Estimated by a model fitted to DFT

According to surrogate r²SCAN+rVV10, CaI2 (0001) (P-3m1) grown on GdTaO4 (010) (P2/c) has a work of separation of 0.22 J/m².

According to surrogate r²SCAN+rVV10, Ta2Ni (110) (I4/mcm) grown on HfSi2 (010) (Cmcm) has a work of separation of 5.04 J/m².

According to surrogate r²SCAN+rVV10, Pbcn Mo2C(010) on Pnma BaBr2(100) (remark: this method failed a lab check: work of separation) has a work of separation of 1.34 J/m².

At the surrogate r²SCAN+rVV10 level, Ta (110) (Im-3m) grown on Pt2Si (112) (I4/mmm) shows a work of separation of 4.47 J/m².

According to surrogate r²SCAN+rVV10, ZnSnSb2 (100) (I-42d) grown on CdTe (100) (F-43m) has a work of separation of 0.92 J/m².

At the surrogate r²SCAN+rVV10 level, TiTc (110) (Pm-3m) grown on FeAl6 (001) (Cmcm) shows a work of separation of 4.07 J/m².

According to surrogate r²SCAN+rVV10, Cu (111) (Fm-3m) grown on CdUO4 (010) (Cmmm) (remark: this method failed a lab check: work of separation) has a work of separation of 1.15 J/m².

According to surrogate r²SCAN+rVV10, P21/m TiS3(001) on P42/mnm MnO2(110) has a work of separation of 0.46 J/m².

According to surrogate r²SCAN+rVV10, AlGa3N4 (010) (Cm) [wurtzite (11-20)] grown on CdCN2 (01-12) (R-3m) has a work of separation of 0.92 J/m².

According to surrogate r²SCAN+rVV10, TiSb2 (101) (I4/mcm) grown on Er2O2Se (0001) (P-3m1) (remark: this method failed a lab check: work of separation) has a work of separation of 0.98 J/m².

At the surrogate r²SCAN+rVV10 level, Hf5Ge3 (10-10) (P6_3/mcm) grown on PrPt2 (110) (Fd-3m) shows a work of separation of 4.25 J/m².

According to surrogate r²SCAN+rVV10, Pm-3m LaMg(110) on Pnma La2TiO5(001) (remark: this method failed a lab check: work of separation) has a work of separation of 1.92 J/m².

At the surrogate r²SCAN+rVV10 level, LaZn (111) (Pm-3m) grown on MgBe2N2 (0001) (P-3m1) (remark: this method failed a lab check: work of separation) shows a work of separation of 0.89 J/m².

At the surrogate r²SCAN+rVV10 level, P6222 TaGe2(10-10) on R-3m KLuS2(10-14) (remark: this method failed a lab check: work of separation) shows a work of separation of 0.95 J/m².

According to surrogate r²SCAN+rVV10, P21/c Ca3WO6(10-1) on R-3m RbDyO2(10-14) has a work of separation of 1.12 J/m².

At the surrogate r²SCAN+rVV10 level, LaNi2 (110) (Fd-3m) grown on ScF3 (110) (Pm-3m) (remark: this method failed a lab check: work of separation) shows a work of separation of 1.08 J/m².

According to surrogate r²SCAN+rVV10, Bi4Se3 (0001) (R-3m) grown on Zr (10-11) (P6_3/mmc) has a work of separation of 3.09 J/m².

According to surrogate r²SCAN+rVV10, AlGaN2 (010) (Pmc2_1) [wurtzite (10-10)] grown on GdAlO3 (110) (Pnma) has a work of separation of 2.16 J/m².

At the surrogate r²SCAN+rVV10 level, Ir (100) (Fm-3m) grown on Ti5Te4 (110) (I4/m) shows a work of separation of 2.84 J/m².

According to surrogate r²SCAN+rVV10, Hf (0001) (P6_3/mmc) grown on NbPd3 (112) (I4/mmm) has a work of separation of 4.44 J/m².

According to surrogate r²SCAN+rVV10, LaCu2 (0001) (P6/mmm) grown on Ga (100) (Cmce) has a work of separation of 2.51 J/m².

At the surrogate r²SCAN+rVV10 level, MnAl (001) (P4/mmm) grown on IrGe4 (10-11) (P3_121) shows a work of separation of 2.78 J/m².

According to surrogate r²SCAN+rVV10, the Al (111)–TiSi2 (001) (C54 structure) interface (remark: this method has passed no lab check, and failed one on pairs that react) has a work of separation of 2.4 J/m².

At the surrogate r²SCAN+rVV10 level, Ga (100) (Cmce) grown on NbB2 (10-11) (P6/mmm) shows a work of separation of 1.92 J/m².

According to surrogate r²SCAN+rVV10, the Rh (001)–CaSnO3 (001) (orthorhombic perovskite type) interface (remark: this method failed a lab check: a work of adhesion's change between two substrates) has a work of separation of 2.29 J/m².

At the surrogate r²SCAN+rVV10 level, CoSi2 (111) (Fm-3m) grown on MgPdF6 (0001) (R-3) (remark: this method failed a lab check: work of separation) shows a work of separation of 3.69 J/m².

At the surrogate r²SCAN+rVV10 level, MoSi2 (110) (I4/mmm) grown on CaZn2P2 (0001) (P-3m1) (remark: this method failed a lab check: work of separation) shows a work of separation of 1.56 J/m².

At the surrogate r²SCAN+rVV10 level, Pm-3m VRh3(110) on Fm-3m Pd(110) shows a work of separation of 5.5 J/m².

At the surrogate r²SCAN+rVV10 level, Ir2Si (100) (Pnma) grown on Ru2Si (001) (Pnma) shows a work of separation of 4.49 J/m².

At the surrogate r²SCAN+rVV10 level, HfSi (001) (Pnma) grown on Ni (100) (Fm-3m) shows a work of separation of 3.6 J/m².

At the surrogate r²SCAN+rVV10 level, Ccce AuSn4(001) on P-3m1 TiTe2(0001) shows a work of separation of 0.5 J/m².

At the surrogate r²SCAN+rVV10 level, CuAu3 (111) (Pm-3m) grown on Fe3Al (100) (Fm-3m) shows a work of separation of 3.28 J/m².